Zn8AuIn2 (space group Immm) by ML-r2SCAN meta-GGA -> lowest plasmon 12 eV
Y6Ge2PTe3 (space group C2/m) by ML-r2SCAN meta-GGA -> lowest plasmon 1 eV
UAg4O (space group F-43m) by ML-r2SCAN meta-GGA -> lowest plasmon 9 eV
SrNiPt (space group Pnma) by ML-r2SCAN meta-GGA -> lowest plasmon 10 eV
Ca2AlSn (space group P21/m) by ML-r2SCAN meta-GGA -> lowest plasmon 12 eV
Zr12ZnFe3Pd6Rh2 (space group P-3m1) by ML-r2SCAN meta-GGA -> lowest plasmon 13 eV
Ca3Ir4As4 (space group I-43m) by ML-r2SCAN meta-GGA -> lowest plasmon 17 eV
BaRhBi2 (space group Cmcm) by ML-r2SCAN+rVV10 -> lowest plasmon 11 eV
Ba2Ir2Ge (space group Immm) by ML-r2SCAN meta-GGA -> lowest plasmon 11 eV
NaBiSn2Te4 (space group P4/mmm) by ML-r2SCAN+rVV10 -> lowest plasmon 13 eV
Ti4FeNiSb2 (space group P-43m) by ML-r2SCAN meta-GGA -> lowest plasmon 18 eV
Sn6Se3SCl2 (space group P6/mmm) by ML-r2SCAN+rVV10 -> lowest plasmon 14 eV
La2NiRh (space group P21/m) by ML-r2SCAN meta-GGA -> lowest plasmon 11 eV
Mn5GaZn4 (space group P4/mmm) by ML-r2SCAN meta-GGA -> lowest plasmon 15 eV
In9S2Bi (space group P4/mmm) by ML-r2SCAN meta-GGA -> lowest plasmon 12 eV
Ta3Ga2 (space group P4/mbm) by ML-r2SCAN meta-GGA -> lowest plasmon 20 eV
HfNbSr2 (space group Ccce) by ML-r2SCAN meta-GGA -> lowest plasmon 9 eV
Li5MgTe4 (space group Immm) by ML-r2SCAN meta-GGA -> lowest plasmon 3 eV
Ca6ZnGa (space group I4/mmm) by ML-r2SCAN meta-GGA -> lowest plasmon 10 eV
SrNi2GeBi (space group P21/m) by ML-r2SCAN meta-GGA -> lowest plasmon 13 eV
Si2MgIn3 (space group Cmmm) by ML-r2SCAN meta-GGA -> lowest plasmon 13 eV
Zr2ScIr (space group P4/mmm) by ML-r2SCAN meta-GGA -> lowest plasmon 14 eV
Sn2Zn3Ge (space group Fmmm) by ML-r2SCAN meta-GGA -> lowest plasmon 13 eV
Nd3Y2MgMn15Ga4Fe24 (space group P-4m2) by ML-r2SCAN meta-GGA -> lowest plasmon 15 eV
Sr2NiRhZn6 (space group Fm-3m) by ML-r2SCAN meta-GGA -> lowest plasmon 12 eV
Ca2YFe6 (space group P6/mmm) by ML-r2SCAN meta-GGA -> lowest plasmon 9 eV
In3Au3Sn8 (space group Immm) by ML-r2SCAN meta-GGA -> lowest plasmon 12 eV
CeSn (space group Fm-3m) by ML-r2SCAN+rVV10 -> lowest plasmon 12 eV
CaLaV5As2 (space group P4/mmm) by ML-r2SCAN meta-GGA -> lowest plasmon 15 eV
La2RhPr3As4 (space group Fd-3m) by ML-r2SCAN meta-GGA -> lowest plasmon 13 eV
Pd6Cu2In (space group C2/m) by ML-r2SCAN meta-GGA -> lowest plasmon 15 eV
Sr2Pd4GaBi3 (space group P-4m2) by ML-r2SCAN meta-GGA -> lowest plasmon 12 eV